According to ML-r²SCAN, melt-quenched amorphous silicon scandium aluminum oxide (Sc/(Si+Sc+Al) = 0.08, Al/(Si+Sc+Al) = 0.07) (remark: a learned potential made the glass) has a predicted bandgap with tail states of 4.7 eV.

According to ML-r2SCAN+U+rVV10, In4Ti3Br12 (space group Cm) has an effective mass of a hole (m*h) of 6 mₑ.

According to ML-HSEsol, the palladium platinum sulfide PdPt4S5 (space group #66) has a predicted Eg of 1.4 eV.

According to ML-RPBE, the (0 1 0) face of gallium arsenide GaAs (space group #64) has a RPBE adsorption energy of H of 0.6 eV.

According to ML-r²SCAN, NbSi2 on β-Ga2O3 (010) has an energy per unit interface area of 1.6 J/m^2.

According to ML-r2SCAN+rVV10 with HSE06 band edges, I4/mmm MoSi2(101) on P63mc BeO(10-10) (remark: this method failed a lab check) has an electron Schottky barrier of 5.0 eV.

According to ML-r2SCAN+rVV10 with HSE06 band edges, HgF2 (111) (Fm-3m) on GaAs (100) (F-43m), fit 2 has a VBM of HgF2 relative to GaAs of -2.5 eV.

According to ML-r2SCAN with HSE06 band edges, Y on Ge's site in CaGe2O5 (space group Pbam) (in the growth that favours it most) (remark: further charges may be stable) has a midgap formation energy of 2.6 eV.